formula & space group & system & method & remark & (0/1−) defect level above the top of the valence band [eV] \\
\hline
AlY7N8 & Cm & N on Y's site & ML-r²SCAN with HSE06 band edges & further charges may be stable & 1.36 \\